Estimated by a model fitted to DFT

Task: estimate the ML-estimated r2SCAN+rVV10 result for rhombohedral Bi(01-12) covered by hcp Er(0001).
Answer: work of separation 2.26 J/m²

Q: What does ML-estimated r2SCAN+rVV10 give for rhombohedral B13C2(01-12) covered by tetragonal FePt(100)?
A: The work of separation is 4.23 J/m².